Wherever a method is named below, the value is a machine-learned estimate of what it would give, not a calculation or measurement. Some random noise has been added.

For a film of Nb (110) on Ta-terminated TaN (0001) (tungsten carbide structure) with 1.2e15 oxygen atoms per square centimetre at the interface (remark: not checked against measurements), ML-DFT (r2SCAN) gives the impurity-modified work of separation as about 1.7 J/m2.
Within ML-DFT (r2SCAN), the segregation energy (energy change on moving the dopant from inside the semiconductor to its most stable interface site) for an interstitial silver atom at the boundary between Si (111) and a film of Sn (remark: an idealized interface) comes to -2.7 eV.
ML-DFT (r2SCAN) segregation energy per atom (most stable interface position minus a position inside the semiconductor) for the sulfur interstitial at the interface between Re (hcp) and Si (111) (remark: an idealized interface): -1.5 eV.
For one tantalum atom in an interstitial position at the Y3Au2/Si (100) interface (remark: an idealized interface), the interface segregation energy (lowest-energy interface site minus semiconductor bulk site) expected from ML-DFT (r2SCAN) is -2.6 eV.
[ML-DFT (r2SCAN)] The segregation energy per atom (most stable interface position minus a position inside the semiconductor) for an extra oxygen atom between lattice sites at the buried interface of a-La2O3-covered Si (100) (remark: an idealized interface; a learned potential made the glass) is -1.3 eV.
The relaxed interfacial work of separation obtained with ML-r2SCAN+rVV10 for TiN (001) bonded to LiTaO3 (11-20) (lithium niobate type) with 7.4e14 atoms/cm² of hydrogen in between (remark: this method failed a lab check: a work of adhesion's change between two substrates) is about 1.1 J/m2.
Modelling the Nb/SiGe (110) heterointerface hosting tin on a host lattice site (remark: an idealized interface) with ML-DFT (r2SCAN), one finds that the segregation energy (energy change on moving the dopant from inside the semiconductor to its most stable interface site) is -0.38 eV.
This section concerns the Re (0001)/TiC (110) (rock salt type) junction incorporating hydrogen at 7.6 atoms per nm² (remark: not checked against measurements), whose relaxed separation work in ML-DFT (r2SCAN) is about 3.73 J/m2.
Note that the ML-DFT (r2SCAN) interface segregation energy for an interface between Na and Ge (111) containing interstitial zirconium (remark: an idealized interface) is -1.82 eV.
We consider the Zn_i defect located at the Si (110)/Er3Si5 boundary (remark: an idealized interface), for which the ML-DFT (r2SCAN) segregation energy (best interface site versus semiconductor bulk, negative values favour pile-up) is -2.52 eV.
In the case of the Rh (001)-on-ZrO2 (100) (polar orthorhombic hafnia structure) interface carrying 3.9e14 oxygen atoms per square centimetre (remark: this method failed a lab check: a work of adhesion's change between two substrates), the work of separation from ML-r2SCAN+rVV10 is about 2.0 J/m2.
The predicted binding energy (positive if they attract) (between neutral defects) for Cl on Ge's site next to Zn on Ge's site in diamond-cubic Ge (Fd-3m), using ML-hybrid DFT (HSE06), is 1.7 eV.
In ML-DFT (r2SCAN), the segregation energy (energy change on moving the dopant from inside the semiconductor to its most stable interface site) associated with an interstitial iron atom at the a-HfO2/Si3Ge (001) interface (remark: an idealized interface; a learned potential made the glass) is 0.0 eV.
Checked the ML-hybrid DFT (HSE06) binding energy (positive if they attract) (between neutral defects) for the Au_Ti–Bi_O pair in rutile (titanium(IV) oxide) and got 3.67 eV.
The relaxed work of separation obtained with ML-r2SCAN+rVV10 for the Rh (111)/Pt-terminated PtCoO2 (0001) (delafossite type) junction incorporating a sheet density of 8.3e14 nitrogen atoms per cm² (remark: this method has passed no lab check, and failed one on pairs that react) is 4.0 J/m2.
Question: For CaF2 (111) (fluorite type) coated with Ta (110), with silicon impurities at 7.9e14 cm⁻² at the boundary (remark: this method failed a lab check: a work of adhesion's change between two substrates), what is the relaxed separation work in ML-r2SCAN+rVV10? Answer: about 0.43 J/m2.
According to ML-hybrid DFT (HSE06), the binding energy (positive if they attract) (between neutral defects) for Sr(Ga)-Alᵢ in CuAu-I ordered InGaAs₂ (P4̄m2, No. 115, an ordered alloy) equals about 1.8 eV.
The binding energy of the complex (neutral pair from neutral constituents, positive means attraction) that ML-hybrid DFT (HSE06) assigns to a Te-on-Sb substitution next to the Ni interstitial in gallium antimonide (GaSb) is 0.6 eV.
